Im-3m V(100) on I4/mmm Rb2HgO2(001)
functional: ML-r2SCAN+rVV10 with HSE06 band edges
remark: this method failed a lab check
n-SBH: 1.2 eV